Cu2MnSnSeS3 (space group #8) / ML-r²SCAN / effective mass of holes: 1.21 mₑ
KAuIn2SeS3 (space group P3m1) / ML-HSE06 with spin-orbit coupling where it matters, averaged at 300 K, over all directions / average hole effective mass (HSE06): 0.88 mₑ
SrTb2Te4 (space group #62) / ML-r2SCAN+rVV10 / effective mass of holes: 0.52 mₑ
Sr3(ScS3)2 (space group #167) / ML-r²SCAN / effective mass of holes: 0.80 mₑ
KNaScInO4 (space group P21/m) / ML-r²SCAN / effective mass of holes: 3.2 mₑ
LiAc2OsO6 (space group #180) / ML-r2SCAN+U / effective mass of holes: 6.3 mₑ
Li3Ni2F7 (space group #36) / ML-r2SCAN+U / effective mass of holes: 15.8 mₑ
CdC10N2H8Br2 (space group #65) / ML-r2SCAN+rVV10 / effective mass of holes: 1.75 mₑ
C14H14O2 (space group #2) / ML-r2SCAN+rVV10 / effective mass of holes: 6.3 mₑ
Ba2Y4Tm4Be2O15 (space group #1) / ML-r²SCAN / effective mass of holes: 2.44 mₑ
RaAl2La2O7 (space group #155) / ML-r²SCAN / effective mass of holes: 3.6 mₑ
AgSr2ScF8 (space group #119) / ML-r²SCAN / effective mass of holes: 13.5 mₑ
C11H19Cl4N3O2Sn (space group #2) / ML-r2SCAN+rVV10 / effective mass of holes: 9.1 mₑ
Na3TlCo2Cl8 (space group #164) / ML-r2SCAN+U+rVV10 / effective mass of holes: 7.8 mₑ
Tm4Y3P3S6 (space group P21/c) / ML-r2SCAN+rVV10 / effective mass of holes: 0.52 mₑ
Al2Te2S (space group I41md) / ML-r2SCAN+rVV10 / effective mass of holes: 0.97 mₑ
Cs2TcBr5F (space group #107) / ML-r2SCAN+rVV10 / effective mass of holes: 2.85 mₑ
Na4CdMgGe4O12 (space group #5) / ML-r²SCAN / effective mass of holes: 5.7 mₑ
C14H12AgBi6ScO2 (space group C2/c) / ML-r2SCAN+rVV10 / effective mass of holes: 0.96 mₑ
NaAgP2S6 (space group #163) / an ML model of a calculation of effective masses (r2SCAN on HSE06's structure, without spin-orbit coupling) / avg. m_h*: 3.11 mₑ
Cs2Tl4Pd3Br4Cl10F4 (space group #2) / ML-r2SCAN+rVV10 / effective mass of holes: 2.83 mₑ
Pb3Cu3(VO4)4 (space group #15) / ML-r²SCAN / effective mass of holes: 10.2 mₑ
C18H16N2O2S2 (space group #2) / ML-r2SCAN+rVV10 / effective mass of holes: 6.5 mₑ
Li2BiPuSe4 (space group P2/m) / ML-r2SCAN+rVV10 / effective mass of holes: 1.30 mₑ
HfSiPO2N3 (space group #14) / ML-r²SCAN / effective mass of holes: 1.80 mₑ
SrPr2Lu2O7 (space group #4) / ML-r2SCAN, without spin-orbit coupling, averaged at 300 K, over all directions / avg. m_h*: 2.84 mₑ
CaNi3O4 (space group Ama2) / ML-r2SCAN+U / effective mass of holes: 1.56 mₑ
Rb5Nb2S4Br9 (space group Immm) / ML-r2SCAN+rVV10 / effective mass of holes: 2.88 mₑ
Ba2CoTiO6 (space group #12) / ML-r2SCAN+U / effective mass of holes: 3.7 mₑ
C20H24N2O6 (space group #2) / ML-r2SCAN+rVV10 / effective mass of holes: 9.2 mₑ
C5H12Cl2N4TeBa (space group #2) / ML-r2SCAN+rVV10 / effective mass of holes: 5.5 mₑ
Zn2VO5 (space group #33) / ML-r2SCAN+U / effective mass of holes: 6.9 mₑ